{"formula": "amorphous Sn59Ge28Si13 oxide", "xc": "ML-r2SCAN", "remark": "a learned potential made the glass", "static dielectric constant": 11.2}
{"formula": "a-(Zr₀.₆₉Sn₀.₃₁)O₂", "xc": "ML-r2SCAN", "remark": "a learned potential made the glass", "static dielectric constant": 20.1}
{"formula": "amorphous indium silicon tin oxide (In₀.₆₉Si₀.₂₄Sn₀.₀₇O₁.₆₅₅)", "xc": "ML-r2SCAN", "remark": "a learned potential made the glass", "static dielectric constant": 12.9}
{"formula": "amorphous titanium phosphorus aluminum oxide (Ti₀.₆₅P₀.₂₄Al₀.₁₁O₂.₀₆₅)", "xc": "ML-r2SCAN", "remark": "a learned potential made the glass", "static dielectric constant": 16.1}
{"formula": "amorphous Ta59Cr33Ca8 oxide", "xc": "ML-r2SCAN", "remark": "a learned potential made the glass", "static dielectric constant": 17.0}
{"formula": "amorphous Ge62In26Si7Ti5 oxide", "xc": "ML-r2SCAN", "remark": "a learned potential made the glass", "static dielectric constant": 9.4}
{"formula": "a-(Al₀.₆₉B₀.₃₁)₂O₃", "xc": "ML-r2SCAN", "remark": "a learned potential made the glass", "static dielectric constant": 6.96}
{"formula": "amorphous tantalum zirconium titanium hafnium oxide (Ta₀.₇Zr₀.₁₃Ti₀.₁₁Hf₀.₀₆O₂.₃₅)", "xc": "ML-r2SCAN", "remark": "a learned potential made the glass", "static dielectric constant": 20.1}
{"formula": "a-La₄₁W₁.₇O₃₈.₄N₁₈.₉", "xc": "ML-r2SCAN", "remark": "a learned potential made the glass", "static dielectric constant": 27.8}
{"formula": "amorphous tin gallium tungsten oxide (Sn₀.₅Ga₀.₃₄W₀.₁₆O₁.₉₉)", "xc": "ML-r2SCAN", "remark": "a learned potential made the glass", "static dielectric constant": 13.3}
{"formula": "a-H-Ta (44 at.% Ta, balance H, 1.790 g/cc)", "xc": "ML-r2SCAN", "remark": "a learned potential made the glass", "static dielectric constant": 14.9}
{"formula": "a-As-Sb (21 at.% Sb, balance As)", "xc": "ML-r2SCAN", "remark": "a learned potential made the glass", "static dielectric constant": 23.8}
{"formula": "amorphous Ti65C35 oxynitride with 55% N", "xc": "ML-r2SCAN", "remark": "a learned potential made the glass", "static dielectric constant": 26.9}
{"formula": "amorphous phosphorus lanthanum hafnium oxide (P₀.₆La₀.₂₈Hf₀.₁₂O₂.₁₆)", "xc": "ML-r2SCAN", "remark": "a learned potential made the glass", "static dielectric constant": 9.8}
{"formula": "amorphous Sn37Si17Se46", "xc": "ML-r2SCAN", "remark": "a learned potential made the glass", "static dielectric constant": 20.6}
{"formula": "a-Hf₂₁.₃Ca₁₂.₁B₆.₁Al₃.₉O₃₀.₆N₂₆", "xc": "ML-r2SCAN", "remark": "a learned potential made the glass", "static dielectric constant": 16.7}
{"formula": "amorphous Hf50La38Al12 oxide", "xc": "ML-r2SCAN", "remark": "a learned potential made the glass", "static dielectric constant": 20.4}
{"formula": "a-Al₂₀.₁Si₁₈.₅O₄₉.₇N₁₁.₇", "xc": "ML-r2SCAN", "remark": "a learned potential made the glass", "static dielectric constant": 7.02}
{"formula": "amorphous silicon titanium magnesium oxide (Si₀.₆Ti₀.₃₄Mg₀.₀₆O₁.₉₄)", "xc": "ML-r2SCAN", "remark": "a learned potential made the glass", "static dielectric constant": 7.5}
{"formula": "amorphous titanium tantalum germanium oxide (Ti₀.₅₁Ta₀.₂₆Ge₀.₂₃O₂.₁₃)", "xc": "ML-r2SCAN", "remark": "a learned potential made the glass", "static dielectric constant": 18.1}
{"formula": "amorphous In50Zn40Bi10 oxide", "xc": "ML-r2SCAN", "remark": "a learned potential made the glass", "static dielectric constant": 16.3}
{"formula": "amorphous Al56K22Si18Sr4 oxide", "xc": "ML-r2SCAN", "remark": "a learned potential made the glass", "static dielectric constant": 7.00}
{"formula": "a-Te-N-Ba (29 at.% N and 11 at.% Ba, balance Te)", "xc": "ML-r2SCAN", "remark": "a learned potential made the glass", "static dielectric constant": 27.0}
{"formula": "a-Se-S-Sn (19 at.% S and 2 at.% Sn, balance Se)", "xc": "ML-r2SCAN", "remark": "a learned potential made the glass", "static dielectric constant": 7.49}
{"formula": "a-P-Zn-O (cation ratio P:Zn = 77:23)", "xc": "ML-r2SCAN", "remark": "a learned potential made the glass", "static dielectric constant": 5.62}
{"formula": "a-Al₁₈.₉Si₁₈.₁O₅₉.₈N₃.₁", "xc": "ML-r2SCAN", "remark": "a learned potential made the glass", "static dielectric constant": 6.09}
{"formula": "a-Se-Sn-Ti (39 at.% Sn and 12 at.% Ti, balance Se)", "xc": "ML-r2SCAN", "remark": "a learned potential made the glass", "static dielectric constant": 29.7}
{"formula": "amorphous tantalum gallium oxide (Ta₀.₇₁Ga₀.₂₉O₂.₂₁)", "xc": "ML-r2SCAN", "remark": "a learned potential made the glass", "static dielectric constant": 15.1}
{"formula": "a-(Zr₀.₈₂Si₀.₁₄Hf₀.₀₄)O₂", "xc": "ML-r2SCAN", "remark": "a learned potential made the glass", "static dielectric constant": 20.3}
{"formula": "amorphous As36Zn29Al26Ga9 oxide", "xc": "ML-r2SCAN", "remark": "a learned potential made the glass", "static dielectric constant": 9.7}
{"formula": "amorphous tin tantalum oxide (Sn₀.₇₄Ta₀.₂₆O₂.₁₃)", "xc": "ML-r2SCAN", "remark": "a learned potential made the glass", "static dielectric constant": 15.5}
{"formula": "a-Bi-Ti-O (cation ratio Bi:Ti = 86:14)", "xc": "ML-r2SCAN", "remark": "a learned potential made the glass", "static dielectric constant": 27.2}